Estimates, from a fitted model

Columns: ML-estimated Debye temperature θ_D [kelvin]; ML-estimated atomic volume [Å³]
TmCu6Mg6 | 330, 17.13
Mo3Cu3V2 | 410, 13.70
Li3Pr3In2Si6Ir6 | 300, 17.42
CuInHgS3 | 210, 22.4
Fe2Er3Ge3 | 310, 18.91
SrSb2Cu | 230, 26.0
CoAlTm | 300, 17.50
MgSc6Sn6 | 310, 23.0
Rh2Al3Tm2 (C2/m) | 300, 18.19
Sr2CuTe0.26W0.74O6 | 370, 12.44
Sr0.893Eu0.047Fe4Sb12.08 | 290, 22.8
Fe0.7Cu0.3 | 370, 12.05
CeSi2W2N | 360, 15.64
Zr2Ni0.1Fe0.9 | 260, 18.86
Ti2AlC0.31N0.69 | 720, 13.19
Ni3LuB2 | 470, 11.05
Sr2CuTe0.57W0.43O6 (I4/m) | 390, 12.48
Ba0.5K0.5SbO3 | 470, 14.39
VPb2 | 150, 22.9
GaYGe (P63/mmc) | 320, 20.3
PbOsY | 230, 21.8
NdGe2Ir2 | 280, 17.79
Co0.2Fe2.8Si | 480, 11.29
Mo3.82Re1.18Si3 | 420, 14.11